Surrogate-model predictions

With estimated HSE06, we obtain for interstitial H next to interstitial Ni in β-Ga2O3 in C2/m a binding energy (positive if they attract) (H_i(+1) + Ni_i(+2) → H_i–Ni_i(+3)) of -0.66 eV.
Calculations on a Si-for-Ge substitution adjacent to a Zn-for-Ge substitution in rutile germanium oxide with surrogate HSE06 yield a binding energy (positive if they attract) (between neutral defects) of 0.33 eV.
With surrogate HSE06, we obtain for C on O's site next to Na on Zr's site in HfZrO4 in Pc (an ordered alloy) (remark: shallow levels aren't counted) a transition level below conduction band (+1/-1) of 2.02 eV.
With surrogate HSE06, we obtain for a La-for-Ti substitution adjacent to a Na-for-Ti substitution in anatase titania (remark: shallow levels aren't counted) a transition level above valence band (-1/-2) of 1.29 eV.